ML estimates for possibly hypothetical materials (not first-principles results)

With ML-r2SCAN+rVV10, we obtain for the (010) surface of GeAs2 (space group Pbam) (from the bulk band edges) an ionization potential (IP) of 5.09 eV.
With ML-HSE06, we obtain for Mg$_2$Cd$_2$OCl$_6$ (space group Fdd2, #43) an estimated band gap of 4.57 eV.
With ML-r²SCAN, we obtain for CdAuF$_6$ (space group C2, #5) an electron band mass of 6.3 m0.
With ML-HSE06, we obtain for N$_{\mathrm{O}}$ in 1:2 ordered perovskite Ba$_3$MgNb$_2$O$_9$ (remark: further charges may be stable) a (0/−) acceptor level above the valence band of 1.71 eV.
With ML-r²SCAN, we obtain for V$_{\mathrm{O}}^{0}$ in Ni$_3$Ta$_7$O$_{20}$ (space group Cmmm, #65) (O-rich chemical potentials) an E$_f$ of 5.09 eV.
Calculations on Al$_{\mathrm{Sn}}$ in Ca$_5$Sn$_2$P$_6$ (space group Pbam, #55) with ML-DD-RSH-CAM (remark: further charges may be stable) yield a (+/0) donor level above the valence band of 0.01 eV.
With ML-r2SCAN on a learned potential's paths, we obtain for La$_{\mathrm{i}}$ diffusion in La$_2$Pt$_2$Al (space group C2/c, #15) (path: the easiest) an E$_m$ of 0.51 eV.
With ML-r2SCAN+rVV10 with HSE06 band edges, we obtain for tetragonal Sn(110) on monoclinic LuNbO$_4$(110) (remark: this method failed a lab check) a Schottky barrier Φ$_n$ of 1.82 eV.
With ML-HSE06 with spin–orbit coupling, we obtain for the AlSb/CdS heterojunction, (001) orientation, at the in-plane lattice constant of GaSb (remark: this method failed a lab check) a valence band offset E$_v$(AlSb) − E$_v$(CdS) of 1.52 eV.
Calculations on the (131) surface plane of Cs$_3$TlSc$_2$O$_6$ (space group C2/m, #12) with ML-r²SCAN yield a surface energy σ of 0.37 J m-2.
With ML-r2SCAN+rVV10 with HSE06 band edges, we obtain for orthorhombic BaPd(010) on tetragonal CuInS$_2$(101) (remark: this method failed a lab check) a Schottky barrier Φ$_n$ of 0.09 eV.
With ML-HSE06 with spin–orbit coupling, we obtain for the Si/Si$_{0.46875}$Ge$_{0.4375}$Sn$_{0.09375}$ heterojunction, (110) orientation, at the in-plane lattice constant of Si (remark: this method failed a lab check) a conduction band offset E$_c$(Si$_{0.46875}$Ge$_{0.4375}$Sn$_{0.09375}$) − E$_c$(Si) of -0.12 eV.